Calculated results with some random noise added

## Ge, +1 state of Co_i, diamond-cubic, unpaired electrons: 2
approximate r2SCAN results
remark: The search reached its limit of time before it had tried every likely hop, so a lower path is likelier than usual
migration energy (in all three dimensions): 0.06 eV

## bulk 2H-MoS2, N in place of one S atom next to P substituting for S
approximate HSE06 results
remark: N_S–P_S(-2) has its parts in two layers
binding energy (positive if they attract) (Fermi level at the conduction band's bottom): 0.15 eV